RuB2(110) [Pmmn]/SrZrN2(10-14) [R-3m] by ML-r²SCAN+rVV10 with HSE06 band edges (remark: this method failed a lab check) → n-SBH 0.0 eV
Dy(10-10) [P6_3/mmc]/CdTe(110) [F-43m] by ML-r²SCAN+rVV10 with HSE06 band edges (remark: this method failed a lab check; 4f levels left out) → n-SBH 0.0 eV
P4/mmm CoPt(100) on Pnma YCuS2(001) by ML-r²SCAN+rVV10 with HSE06 band edges (remark: this method failed a lab check) → n-SBH 1.0 eV
As(0001) [R-3m]/K2SiF6(111) [Fm-3m] by ML-r²SCAN+rVV10 with HSE06 band edges (remark: this method failed a lab check) → n-SBH 4.8 eV
P-3m1 TiSe2(0001) on Pm-3m CsAu(110) by ML-r²SCAN+rVV10 with HSE06 band edges (remark: this method failed a lab check) → n-SBH 1.3 eV
TiAlN2(001) [P4/mmm] [rock salt (100)]/BaHCl(001) [P4/nmm] by ML-r²SCAN+rVV10 with HSE06 band edges (remark: this method failed a lab check) → n-SBH 0.2 eV
Co2MnSi(111) [Fm-3m]/AgCuS(100) [Cmcm] by ML-r²SCAN+rVV10 with HSE06 band edges (remark: this method failed a lab check) → n-SBH 0.5 eV
TiSe2(0001) [P-3m1]/ZnAs2(100) [P2_1/c] by ML-r²SCAN+rVV10 with HSE06 band edges (remark: this method failed a lab check) → n-SBH 0.9 eV
Ru(10-10) [P6_3/mmc]/NdOCl(001) [P4/nmm] by ML-r²SCAN+rVV10 with HSE06 band edges (remark: this method failed a lab check; 4f levels left out) → n-SBH 2.2 eV
Li(111) [Im-3m]/CaMg2Sb2(0001) [P-3m1], lattice match 2 by ML-r²SCAN+rVV10 with HSE06 band edges (remark: this method failed a lab check) → n-SBH 0.2 eV
I41/amd Mo2N(001) on Pm-3m Sr3BiN(110) by ML-r²SCAN+rVV10 with HSE06 band edges (remark: this method failed a lab check) → n-SBH 0.6 eV
ThGe(100) [Fm-3m]/WSe2(0001) [P6_3/mmc] by ML-r²SCAN+rVV10 with HSE06 band edges (remark: this method failed a lab check) → n-SBH 0.4 eV